At the ML-HSE06 hybrid DFT level, HfTa(PO4)3 in Pc shows a predicted band-gap energy of 5.46 eV.

At the ML-DD-r²SCANH with spin-orbit coupling level, cesium strontium bromide (Cs₂SrBr₄) in Cmce shows a predicted band-gap energy of 7.33 eV.

According to ML-HSE06 hybrid DFT, MnGa₂Se₂S₂ in Cm has a predicted band-gap energy of 2.47 eV.

At the ML-HSE06 hybrid DFT level, tin silver zinc fluoride (SnAg₂ZnF₈) in P-1 shows a predicted band-gap energy of 3.16 eV.